Machine-learning estimates, not calculations

Compound	Functional	Remark	Result
YTaO₄ (001) covered by Nb₄AlC₃ (0001)	ML-predicted r2SCAN+rVV10	this method failed a lab check: work of separation	interface separation energy 2.01 J m-2
PdGa (100) covered by RuAl (100)	ML-predicted r2SCAN+rVV10	-	interface separation energy 3.97 J m-2
hexagonal NbN (101̄1) covered by Zn (0001)	ML-predicted r2SCAN+rVV10	-	interface separation energy 2.57 J m-2
Pmmn TaNi3(010) on P42/mnm RuO2(101)	ML-predicted r2SCAN+rVV10	-	interface separation energy 4.09 J m-2
Rb₂O (100) covered by AuSn₄ (010)	ML-predicted r2SCAN+rVV10	this method failed a lab check: work of separation	interface separation energy 0.51 J m-2
NaLuS₂ (101̄4) covered by Ni₃S₂ (101̄1)	ML-predicted r2SCAN+rVV10	this method failed a lab check: work of separation	interface separation energy 1.09 J m-2
Ti₃Al (0001) covered by AuSn₄ (001)	ML-predicted r2SCAN+rVV10	-	interface separation energy 2.62 J m-2
YZn (100) covered by Ir (110)	ML-predicted r2SCAN+rVV10	-	interface separation energy 4.83 J m-2
NiSb (0001) covered by CuAu (001)	ML-predicted r2SCAN+rVV10	-	interface separation energy 3.32 J m-2
PbS (100) covered by InN (112̄0)	ML-predicted r2SCAN+rVV10	-	interface separation energy 1.74 J m-2
rhombohedral Al₂O₃ (0001) covered by VB₂ (101̄1)	ML-predicted r2SCAN+rVV10	this method failed a lab check: work of separation	interface separation energy 1.04 J m-2
Tm (101̄1) covered by Th (110)	ML-predicted r2SCAN+rVV10	-	interface separation energy 2.2 J m-2
ScAs (100) covered by V₂AlC (0001)	ML-predicted r2SCAN+rVV10	-	interface separation energy 3.04 J m-2
InF₃ (011̄2) covered by SiTe₂ (0001)	ML-predicted r2SCAN+rVV10	this method failed a lab check: work of separation	interface separation energy 0.22 J m-2
In (101) covered by Y₅Si₃ (101̄0)	ML-predicted r2SCAN+rVV10	-	interface separation energy 2.17 J m-2
CuSbS₂ (001) covered by Pt₂B (0001)	ML-predicted r2SCAN+rVV10	this method failed a lab check: work of separation	interface separation energy 1.71 J m-2
ZnSe (100) covered by PaIr₃ (100)	ML-predicted r2SCAN+rVV10	this method failed a lab check: work of separation	interface separation energy 2.69 J m-2
A15 W (100) covered by Fe (100)	ML-predicted r2SCAN+rVV10	-	interface separation energy 4.99 J m-2
ScTe (101̄0) covered by LaH₂ (111)	ML-predicted r2SCAN+rVV10	-	interface separation energy 0.92 J m-2
I41/amd Mo2N(001) on I4/mmm Pt2Si(100)	ML-predicted r2SCAN+rVV10	-	interface separation energy 2.89 J m-2
InGaSb₂ (100) [zincblende (110)] covered by ScB₂ (101̄1)	ML-predicted r2SCAN+rVV10	this method failed a lab check: work of separation	interface separation energy 1.58 J m-2
Na (110) on top of KCl (110)	ML-predicted r2SCAN+rVV10	this method failed a lab check: a work of adhesion's change between two substrates	work of interfacial separation per unit area 0.29 J m-2
Fd-3m LaPt2(110) on P42/mnm TaO2(100)	ML-predicted r2SCAN+rVV10	-	interface separation energy 1.81 J m-2
GaS (0001) covered by PdCoO₂ (0001)	ML-predicted r2SCAN+rVV10	this method failed a lab check: work of separation	interface separation energy 1.85 J m-2
Mg (0001) covered by SrHg (100)	ML-predicted r2SCAN+rVV10	-	interface separation energy 1.49 J m-2
P-3m1 TiS2(0001) on R-3c Ga2O3(10-11)	ML-predicted r2SCAN+rVV10	-	interface separation energy 0.33 J m-2
Mo (110) on top of Li₂O (110)	ML-predicted r2SCAN+rVV10	this method failed a lab check: a work of adhesion's change between two substrates	work of interfacial separation per unit area 1.57 J m-2
Ti₂Se (100) covered by Pt₂Te₃ (0001)	ML-predicted r2SCAN+rVV10	-	interface separation energy 1.63 J m-2
Lu₂SiO₅ (101̄) covered by Mo (100)	ML-predicted r2SCAN+rVV10	this method failed a lab check: work of separation	interface separation energy 1.75 J m-2
K₂PtS₂ (001) covered by InGaP₂ (001) [zincblende (100)]	ML-predicted r2SCAN+rVV10	-	interface separation energy 0.35 J m-2
P63/mmc Mg(10-11) on F-43m GaAs(100)	ML-predicted r2SCAN+rVV10	this method failed a lab check: work of separation	interface separation energy 1.32 J m-2
SrAg₅ (101̄0) covered by Co₂Si (001)	ML-predicted r2SCAN+rVV10	-	interface separation energy 2.14 J m-2